Surrogate-model predictions

| Crystal | Theory | Remark | Interfacial work of separation [J/m^2] |
|---|---|---|---|
| ThGe(100) [Fm-3m]/Y5Ge3(10-10) [P63/mcm] junction | ML-estimated r2SCAN+rVV10 | - | 1.9 |
| interface between CuAu(101) and wolframite-type ZnWO4(010) | ML-estimated r2SCAN+rVV10 | this method failed a lab check: a work of adhesion's change between two substrates | 0.8 |
| La2Zr2O7(110) [Fd-3m]/Li2Se(110) [Fm-3m] junction | ML-estimated r2SCAN+rVV10 | - | 0.6 |
| Fd-3m MgCu2(111) on P-3m1 Ni2In3(01-11) | ML-estimated r2SCAN+rVV10 | - | 2.4 |